Formula	Functional	Unrelaxed work of separation W$_{sep}$ [J/m2]
monolayer WS2 on RuAl(110)	ML-r²SCAN+rVV10	1.36
PtS$_{2}$ monolayer on a TaC(100) electrode	ML-r²SCAN+rVV10	1.27
GeS monolayer on a PdTe$_{2}$ electrode	ML-r²SCAN+rVV10	0.34
MoSSe monolayer (S side down) on a Pb(111) electrode	ML-r²SCAN+rVV10	0.46